| formula | functional | remark | predicted Tauc bandgap E$_g$ [eV] |
|---|---|---|---|
| amorphous La37Se42S21 | ML-r2SCAN with HSE06's shift | a learned potential made the glass; this method failed a lab check | 2.57 |